Provenance: each value below was estimated by a machine-learned model emulating the named method, and none was calculated or measured. Some random noise has been added.

Using ML-predicted HSE06, we find that the binding energy (positive if they attract) (between neutral defects) for Cd on Si's site next to Sc on Si's site in beta-Si3N4 (P63/m) is -0.3 eV.
Going by ML-predicted HSE06, the binding energy (cost of moving the two defects far apart, all species neutral) for one tin atom in place of a host W atom as a nearest neighbour of a single barium atom replacing W in single-layer WS$_{2}$ should be about 1.1 eV.
In this work, the segregation energy per dopant atom for the zinc-on-Si substitution sitting between the a-Y$_{0.6}$B$_{0.4}$O$_{1.5}$ film and the Si(001) surface (remark: an idealized interface; a learned potential made the glass) at the ML-predicted r2SCAN level is -0.1 eV.
The ML-predicted HSE06 data give the pairing energy for neutral pair from neutral constituents (positive if bound) for a Ta-for-Be substitution paired with a Sb-for-Be substitution in wurtzite beryllium monoxide (P63mc) as about 0.2 eV.
Entry for Bi on C's site next to Sn on Si's site in 3C-SiC (F-43m): ML-predicted HSE06 binding energy (positive if they attract) (between neutral defects) = 0.19 eV.
In this work, the Eb for neutral pair from neutral constituents (energy released on pairing) for a defect pair of N at the Si position and Zr in an interstitial position (N_Si–Zr_i) in zinc blende Si0.5Ge0.5 (F-43m, ordered mixed crystal) at the ML-predicted HSE06 level is 2.50 eV.
The short answer is that the ML-predicted HSE06 pair binding energy for neutral pair from neutral constituents (positive if bound) for interstitial Fe next to interstitial Pd in bixbyite In2O3 (Ia-3) is 1.2 eV.
